Estimated by a model fitted to DFT

ML-r2SCAN predicts that Si on interstitial sites, q = 0 in Ge (diamond-cubic) has an activation energy for migration of 0.63 eV.
ML-predicted HSE06 gives Cu migration by the vacancy mechanism in Sc2O3 [Ia-3] (bixbyite, on Sc's site, paired with a vacancy of Sc, charge -4) a migration barrier of 2.28 eV.
ML-predicted HSE06 gives Al on Mg's site next to Br on O's site in rock-salt MgO a binding energy (positive if they attract) (Al_Mg(+1) + Br_O(+1) → Al_Mg–Br_O(+2)) of -0.24 eV.
surrogate r2SCAN predicts that substitutional Te on the O sublattice diffusing with a O vacancy in the +2 charge state in ZnO (wurtzite) has a migration barrier of 2.08 eV.
ML-predicted HSE06 predicts that Be replacing a Ge atom paired with a Na_i interstitial in rutile GeO2 [P42/mnm] has a binding energy of the complex formed via Be_Ge(0) + Na_i(+1) → Be_Ge–Na_i(+1) of 0.7 eV.
ML-HSE06 predicts that the Si_Hf substitutional defect and the Lu-on-Hf substitution side by side in polar orthorhombic HfO2 (remark: shallow levels aren't counted) has a location of ε(+1/0) above the valence band edge of 0.62 eV.
surrogate HSE06 gives a nearest-neighbor pair of an Y_Al substitution and P in place of one Al atom in alpha-Al2O3 [R-3c] (remark: shallow levels aren't counted) a transition level above valence band (0/-2) of 6.04 eV.
ML-HSE06 gives a complex of Be at a site normally held by In and Zr on the In sublattice at nearest-neighbour separation in cubic In2O3 a binding energy (attraction positive) for Be_In(+1) + Zr_In(+1) → Be_In–Zr_In(+2) of -0.06 eV.